# Approximate values from a learned model for known or invented materials (not simulated directly)

[ML-HSE06 + SOC] junction between MgS and SiSn (Sn fraction 0.0625) on a (001) Si₀.₆₂₅Ge₀.₃₇₅ substrate (remark: this method failed a lab check): hole barrier from the first layer into the second = -2.20 eV
[ML-HSE06 + SOC] InAs/In0.6875Al0.3125As0.625Sb0.375 on InP(001) (remark: this method failed a lab check): hole barrier from the first layer into the second = -0.27 eV
[ML-HSE06 + SOC] junction between AlGaSb (Al fraction 0.9375) and MgS on a (110) InAs substrate (remark: this method failed a lab check): hole barrier from the first layer into the second = 2.48 eV
[ML-HSE06 + SOC] Si0.0625Ge0.9375/GaAs0.75Sb0.25 on Ge(110) (remark: this method failed a lab check): hole barrier from the first layer into the second = 0.16 eV
[ML-HSE06 + SOC] junction between AlGaN (Al fraction 0.125) and Mg₀.₀₆₂₅Cd₀.₀₆₂₅Zn₀.₈₇₅O on a (0001) GaN substrate (remark: this method failed a lab check): hole barrier from the first layer into the second = -0.18 eV
[ML-HSE06 + SOC] In0.125Al0.3125Ga0.5625N/In0.125Al0.5625Ga0.3125N on GaN(0001) (remark: this method failed a lab check): hole barrier from the first layer into the second = 0.16 eV
[ML-HSE06 + SOC] junction between Hg₀.₃₇₅Zn₀.₆₂₅S₀.₂₅Te₀.₇₅ and In₀.₈₇₅Ga₀.₁₂₅As₀.₄₃₇₅P₀.₅₆₂₅ on a (110) In₀.₁₈₇₅Al₀.₁₈₇₅Ga₀.₆₂₅As substrate (remark: this method failed a lab check): hole barrier from the first layer into the second = 0.34 eV
[ML-HSE06 + SOC] junction between ZnTe and InAsP (P fraction 0.1875) on a (001) InP substrate (remark: this method failed a lab check): hole barrier from the first layer into the second = 0.06 eV
[ML-HSE06 + SOC] junction between InGaP (In fraction 0.6875) and Cd₀.₆₈₇₅Mg₀.₃₁₂₅S₀.₇₅Te₀.₂₅ on a (001) InP substrate (remark: this method failed a lab check): hole barrier from the first layer into the second = 0.42 eV
[ML-HSE06 + SOC] junction between In₀.₃₁₂₅Al₀.₃₁₂₅Ga₀.₃₇₅N and Mg₀.₂₅Cd₀.₀₆₂₅Zn₀.₆₈₇₅O on a (101̄0) GaN substrate (remark: this method failed a lab check): hole barrier from the first layer into the second = 0.19 eV
[ML-HSE06 + SOC] junction between SiGe (Ge fraction 0.4375) and SiGe (Ge fraction 0.0625) on a (001) Ge substrate (remark: this method failed a lab check): hole barrier from the first layer into the second = 0.17 eV
[ML-HSE06 + SOC] junction between In₀.₇₅Al₀.₂₅As₀.₈₁₂₅P₀.₁₈₇₅ and In₀.₅Ga₀.₅Sb₀.₈₇₅P₀.₁₂₅ on a (110) InP substrate (remark: this method failed a lab check): hole barrier from the first layer into the second = -1.04 eV
[ML-HSE06 + SOC] junction between InAlAs (In fraction 0.125) and Cd₀.₃₇₅Zn₀.₆₂₅S₀.₃₁₂₅Te₀.₆₈₇₅ on a (001) InP substrate (remark: this method failed a lab check): hole barrier from the first layer into the second = -0.17 eV
[ML-HSE06 + SOC] junction between InGaAs (In fraction 0.125) and Al₀.₆₈₇₅Ga₀.₃₁₂₅As₀.₉₃₇₅P₀.₀₆₂₅ on a (110) GaAs substrate (remark: this method failed a lab check): hole barrier from the first layer into the second = 0.49 eV
[ML-HSE06 + SOC] junction between AlAsP (P fraction 0.5) and In₀.₃₁₂₅Al₀.₅Ga₀.₁₈₇₅As₀.₂₅P₀.₇₅ on a (110) GaP substrate (remark: this method failed a lab check): hole barrier from the first layer into the second = -0.27 eV
[ML-HSE06 + SOC] junction between InGaP (In fraction 0.5625) and AlGaAs (Al fraction 0.375) on a (001) GaAs substrate (remark: this method failed a lab check): hole barrier from the first layer into the second = -0.24 eV
[ML-HSE06 + SOC] junction between HgMgS (Hg fraction 0.125) and AlAsSb (Sb fraction 0.1875) on a (110) Ge₀.₉₀₆₂₅Sn₀.₀₉₃₇₅ substrate (remark: this method failed a lab check): hole barrier from the first layer into the second = -2.03 eV
[ML-HSE06 + SOC] junction between AlGaSb (Al fraction 0.25) and In₀.₀₆₂₅Al₀.₂₅Ga₀.₆₈₇₅Sb on a (001) In₀.₁₂₅Al₀.₈₇₅Sb substrate (remark: this method failed a lab check): hole barrier from the first layer into the second = 0.01 eV
[ML-HSE06 + SOC] junction between In₀.₇₅Al₀.₁₈₇₅Ga₀.₀₆₂₅As₀.₇₅Sb₀.₂₅ and Al₀.₁₈₇₅Ga₀.₈₁₂₅As₀.₈₁₂₅Sb₀.₁₈₇₅ on a (001) InP substrate (remark: this method failed a lab check): hole barrier from the first layer into the second = 0.13 eV
[ML-HSE06 + SOC] junction between In₀.₅Al₀.₀₆₂₅Ga₀.₄₃₇₅As and GaAsSb (Sb fraction 0.875) on a (110) InAs substrate (remark: this method failed a lab check): hole barrier from the first layer into the second = -0.47 eV
[ML-HSE06 + SOC] junction between MgSe and InAlAs (In fraction 0.375) on a (001) InP substrate (remark: this method failed a lab check): hole barrier from the first layer into the second = -1.63 eV
[ML-HSE06 + SOC] junction between InAsP (P fraction 0.875) and AlGaSb (Al fraction 0.25) on a (001) InP substrate (remark: this method failed a lab check): hole barrier from the first layer into the second = -1.10 eV
[ML-HSE06 + SOC] junction between InAlAs (In fraction 0.3125) and GaAsP (P fraction 0.875) on a (110) GaAs substrate (remark: this method failed a lab check): hole barrier from the first layer into the second = 0.09 eV
[ML-HSE06 + SOC] junction between In₀.₈₇₅Al₀.₀₆₂₅Ga₀.₀₆₂₅P and In₀.₂₅Al₀.₃₁₂₅Ga₀.₄₃₇₅Sb on a (001) InSb substrate (remark: this method failed a lab check): hole barrier from the first layer into the second = -0.39 eV
[ML-HSE06 + SOC] Al0.4375Ga0.5625As/In0.375Al0.625P on GaAs(001) (remark: this method failed a lab check): hole barrier from the first layer into the second = 0.57 eV
[ML-HSE06 + SOC] junction between In₀.₂₅Ga₀.₇₅As₀.₈₇₅Sb₀.₁₂₅ and GaAsSb (Sb fraction 0.875) on a (001) InP substrate (remark: this method failed a lab check): hole barrier from the first layer into the second = -0.55 eV
[ML-HSE06 + SOC] junction between In₀.₅Ga₀.₅As₀.₂₅P₀.₇₅ and GaAs on a (001) AlAs substrate (remark: this method failed a lab check): hole barrier from the first layer into the second = -0.29 eV
[ML-HSE06 + SOC] junction between AlGaAs (Al fraction 0.1875) and InAlAs (In fraction 0.4375) on a (001) GaAs₀.₆P₀.₄ substrate (remark: this method failed a lab check): hole barrier from the first layer into the second = 0.05 eV
[ML-HSE06 + SOC] junction between AlGaAs (Al fraction 0.625) and AlGaAs (Al fraction 0.1875) on a (001) In₀.₃₁₂₅Al₀.₆₈₇₅P substrate (remark: this method failed a lab check): hole barrier from the first layer into the second = -0.25 eV
[ML-HSE06 + SOC] junction between HgMgTe (Hg fraction 0.375) and GaAs on a (001) Hg₀.₃₇₅Mg₀.₆₂₅Te substrate (remark: this method failed a lab check): hole barrier from the first layer into the second = -0.79 eV
[ML-HSE06 + SOC] junction between In₀.₁₈₇₅Al₀.₈₁₂₅As₀.₅₆₂₅P₀.₄₃₇₅ and HgCdS (Hg fraction 0.5) on a (001) GaAs substrate (remark: this method failed a lab check): hole barrier from the first layer into the second = 0.35 eV
[ML-HSE06 + SOC] junction between AlGaSb (Al fraction 0.6875) and AlGaSb (Al fraction 0.3125) on a (001) Zn₀.₁₂₅Cd₀.₈₇₅Se substrate (remark: this method failed a lab check): hole barrier from the first layer into the second = -0.16 eV